| Compound | Symmetry | System | Theory | Remark | Result |
|---|---|---|---|---|---|
| titanium tantalum gallium carbide (TiTaGaC) | P3̄m1 | (0001)-oriented surface | ML-r2SCAN | - | meta-GGA (r2SCAN) adsorption energy for *S -3.88 eV |
| Cr₂(NH₃)₆(NH₂)₃Br₃ | P6₃/mmc | - | ML-HSE06 | - | estimated VBM–CBM gap 4.86 eV |
| yttrium ruthenium oxide (Y₃RuO₆) | R3̄ | - | ML-r2SCAN | - | estimated VBM–CBM gap 0.61 eV |
| BaPt4Fe2 | P42/mnm | (201) surface | ML-r²SCAN+rVV10 | - | surface formation energy 1.41 J/m^2 |
| CuPS3 | R-3 | Ni on Cu's site | ML-r²SCAN+rVV10 with HSE06 band edges | further charges may be stable | (+/0) donor level above the valence band 0.76 eV |
| Na4Ce3NpS8 | Cmm2 | Na on Np's site, in the growth that favours it most | ML-r²SCAN+rVV10 with HSE06 band edges | further charges may be stable | formation energy for EF in the middle of the band gap 0.20 eV |
| Y₇HfW₇SiO₃₂ | P1 | - | ML-r²SCAN+U | - | estimated VBM–CBM gap 1.75 eV |
| YCu₅/diamond(110) interface | - | - | ML-r²SCAN with HSE06 band edges | this method failed a lab check | Schottky barrier to the conduction band 4.15 eV |
| calcium manganese telluride (Ca₅MnTe₆) | C2/m | V_Mn, in the growth that favours it most | ML-r²SCAN+rVV10 with HSE06 band edges | further charges may be stable | formation energy for EF in the middle of the band gap 0.00 eV |
| NaAlSi₂As₄ | I4̄ | at 300 K | ML-r2SCAN | - | monoisotopic lattice thermal conductivity 3.7 W/m·K |
| GeNbWO₅N | Cc | - | ML-r2SCAN | - | total (electronic + ionic) dielectric constant 30.3 |
| Ru3Al2Si3 | P-1 | Dy on Ru's site | ML-HSE06 | further charges may be stable; 4f levels left out | acceptor ionization energy (0/−) 0.20 eV |
| zinc gold indium oxide (Zn₂AuInO₄) | P6₃/mmc | - | ML-r2SCAN | - | conduction-band effective mass 0.30 m₀ |
| rhombohedral RbLuS₂(101̄1) grown on tetragonal K₂PtCl₄(100) | - | - | ML-r²SCAN+rVV10 with HSE06 band edges | - | valence-band offset (film minus the substrate) 0.53 eV |
| orthorhombic Sr₂GeSe₄(010) grown on rhombohedral BaSnF₆(011̄2) | - | - | ML-r²SCAN+rVV10 with HSE06 band edges | - | valence-band offset (film minus the substrate) 5.68 eV |
| H in Pt at 600 K | - | - | ML-r2SCAN | - | ΔG_seg (bulk → GB) -0.14 eV |